Machine-learning estimates for possibly hypothetical materials

Formula, Space group, Method, Product of resistivity and mean free path [×10⁻¹⁶ Ω m²]
Pd8RuZn2, "C2/m, monoclinic", ML-r2SCAN, 16
Ca3ZnAl2, "P4/mbm, tetragonal", ML-r2SCAN, 14
Y5BiCu2, "I4/mcm, tetragonal", ML-r2SCAN, 31
CaLaY2Zn3PtAu4, "C2, monoclinic", ML-r2SCAN, 17
TaAu6Ru5, "Cmmm, orthorhombic", ML-r2SCAN, 14
Si2Ni4Te7Pd20Au2, "Imma, orthorhombic", ML-r2SCAN, 27
Y3NiIr2In3, P-62m, ML-r2SCAN, 16
Y6Ga6Ni2Pd3Pt, "Pnnm, orthorhombic", ML-r2SCAN, 20